Properties predicted by machine learning (not first-principles results):

orthorhombic BaSrMgAsP (Cmc2_1, no. 36), (100) slab, from the bulk band edges / ML-hybrid DFT (HSE06) / IP: 3.95 eV
I4/mmm MoSi2(110) on P63mc BeO(10-10) / ML-r²SCAN+rVV10 (remark: this method failed a lab check) / ideal work of separation: 0.82 J m⁻²
orthorhombic Sc2HfPt2 (Cmcm, no. 63) / ML-DFT (r2SCAN) / ΔE_f: -1.03 eV atom⁻¹
Sc3Nb gate electrode on amorphous SiO2 / ML-DFT (r2SCAN) (remark: a learned potential made the glass) / ideal work of separation with unrelaxed surfaces: 3.86 J m⁻²
amorphous Dy2Sr2O5 deposited on GaAs / ML-r²SCAN with hybrid band edges (remark: a learned potential made the glass; this method failed a lab check; 4f levels left out) / conduction band offset (Dy2Sr2O5 minus GaAs): 1.46 eV
bilayer of TaSnS3 / ML-r²SCAN+rVV10 (remark: this method failed a lab check) / W_sep: 0.347 J m⁻²
junction between SrGe0.75Ti0.25O3 and BaTi0.5Zr0.5O3, strained to LaInO3 (001) / an ML model of a dielectric-dependent hybrid + SOC (remark: this method failed a lab check) / VBO (SrTi0.25Ge0.75O3 relative to BaZr0.5Ti0.5O3): 0.35 eV
junction between InP0.875As0.125 and Ga0.8125In0.1875As, strained to GaAs (001) / ML-HSE06 + SOC (remark: this method failed a lab check) / CBO (In0.1875Ga0.8125As relative to InAs0.125P0.875): 0.01 eV
copper, Ni in dilute solid solution / ML-DFT (r2SCAN) / E_sol relative to the pure solute element: 0.08 eV
orthorhombic Bi2SeO2 (Immm, no. 71), Bi diffusion via vacancies, ion charge: 3, path: the easiest / ML-r²SCAN+rVV10 on a learned potential's paths / migration barrier: 1.26 eV
amorphous Al0.9La0.1O1.5 deposited on Si / ML-r²SCAN with hybrid band edges (remark: a learned potential made the glass; this method failed a lab check) / conduction band offset (Al0.9La0.1O1.5 minus Si): 1.74 eV
Y21.1Ta13.5O65.4 glass / ML-r²SCAN with HSE06's shift (remark: a learned potential made the glass; this method failed a lab check) / estimated E_g (Tauc): 5.04 eV